ML-DFT-r2SCAN predicts that CeIr2Ge2 [I4/mmm] has a product of electrical resistivity ρ and carrier mean free path λ of 21 ×10⁻¹⁶ Ω m². ML-DFT-r2SCAN gives KSmFe₂Co₃P₆ [P2₁/m] a product of electrical resistivity ρ and carrier mean free path λ of 33 ×10⁻¹⁶ Ω m².